Estimated by a model fitted to DFT

compound  symmetry  system  method  remark  result
4H-silicon carbide  -  Ga-Zr pair (GaSi–ZrC)  ML-predicted HSE06  -  pair binding energy for Ga<sub>Si</sub><sup>-1</sup> + Zr<sub>C</sub><sup>+1</sup> → (Ga<sub>Si</sub>–Zr<sub>C</sub>)<sup>0</sup> (> 0 is attractive) 0.98 eV
monoclinic HfO2  P21/c  interstitial F next to interstitial N  estimated HSE06  -  pair binding energy for F<sub>i</sub><sup>-1</sup> + N<sub>i</sub><sup>-1</sup> → (F<sub>i</sub>–N<sub>i</sub>)<sup>-2</sup> (> 0 is attractive) 0.18 eV
theta-aluminium oxide  -  I-Ni pair (I<sub>O</sub>–Ni<sub>i</sub>)  ML-predicted HSE06  shallow levels aren't counted  (+2/+1) double donor level above the valence band 3 eV
α-quartz SiO2  P3221  Ga on Si's site next to interstitial N  ML-predicted HSE06  -  pair binding energy for neutral pair from neutral constituents (> 0 is attractive) 3.05 eV